Within ML-r²SCAN, AuRhTe2 (space group R-3m, no. 166) is found to have a plasma energy of 1.3 eV.